A fitted model's guesses for materials that may not exist (not calculations).

ML-r2SCAN+rVV10 with HSE06 band edges predicts that Au(111)/TeO2(101) has an electron barrier of 1.88 eV.

ML-r2SCAN+rVV10 with HSE06 band edges gives TiN(001)/SnO2-terminated BaSnO3(001) an electron barrier of -0.70 eV.

ML-r2SCAN+rVV10 with HSE06 band edges gives CuZn(110) on KMgF3(110) (cubic perovskite structure) an electron barrier of 3.46 eV.

ML-r2SCAN+rVV10 with HSE06 band edges predicts that In(101) on SnO2(100) (rutile structure) has an electron barrier of -0.67 eV.

ML-r2SCAN+rVV10 with HSE06 band edges predicts that Re(0001)/Ca-terminated CaTiO3(010) has an electron barrier of 0.72 eV.

ML-r2SCAN+rVV10 with HSE06 band edges predicts that V(110)/Ca-terminated CaSnO3(010) has an electron barrier of -0.06 eV.

ML-r2SCAN+rVV10 with HSE06 band edges gives Cu(001)/BiOCl(001) an electron barrier of -0.17 eV.

ML-r2SCAN+rVV10 with HSE06 band edges predicts that Fe(110)/NaCl(001) has an electron barrier of 2.46 eV.

ML-r2SCAN+rVV10 with HSE06 band edges gives Fe(110)/BaSO4(001) an electron barrier of 3.59 eV.

ML-r2SCAN+rVV10 with HSE06 band edges gives Ni(111)/LaPO4(010) an electron barrier of 3.64 eV.

ML-r2SCAN+rVV10 with HSE06 band edges gives Rh(111)/SnO2(101) an electron barrier of 0.33 eV.

ML-r2SCAN+rVV10 with HSE06 band edges predicts that Ti(0001) on TiO2-ended BaTiO3(001) (cubic perovskite structure) has an electron barrier of -0.11 eV.